According to ML-DFT (r2SCAN), a-HfO₂ with a largely disordered AuRu overlayer, with 4.5 interfacial O atoms per nm² (remark: a learned potential made the glass; this method failed a lab check) has an eWF of 5.7 eV. According to ML-DFT (r2SCAN), a-Al₂O₃ with a Sb₃Ti overlayer, with 4.5 interfacial O atoms per nm² (remark: a learned potential made the glass; this method failed a lab check) has an eWF of 4.8 eV. At the ML-DFT (r2SCAN) level, a-HfO₂ with an Y₃Ta overlayer (remark: a learned potential made the glass; this method failed a lab check) shows an eWF of 3.3 eV. At the ML-DFT (r2SCAN) level, SiTi on amorphous ZrO2 (remark: a learned potential made the glass; this method failed a lab check) shows an eWF of 3.9 eV.